Rough figures, taken from calculations and perturbed at random

| Compound | Symmetry | System | Method | Remark | Result |
|---|---|---|---|---|---|
| monoclinic ZrO2 | P21/c | nearest-neighbour pair of Ge on the Zr sublattice and Mg on the Zr sublattice | approximate HSE06 | the host may rearrange around Ge_Zr–Mg_Zr(0) | transition level above valence band (0/-2) 1.59 eV |
| monoclinic HfO2 | - | vacancy on the O sublattice and Mg substituting for Hf side by side | approximate HSE06 | at or just beyond a band edge in HSE06 | transition level for -2/-3 relative to the VBM 5.46 eV |
| cubic BN | - | Be_B substitutional defect and a single Be atom replacing B side by side | approximate HSE06 | - | binding energy for E_F pinned at mid-gap -0.76 eV |
| wurtzite GaN | P63mc | extra, interstitial beryllium atom beside cadmium in place of one gallium atom | approximate HSE06 | - | neutral binding energy 3.95 eV |